## BaZn(SO4)2 in P-1
ML-r2SCAN and HSE06 results
static dielectric constant: 9.0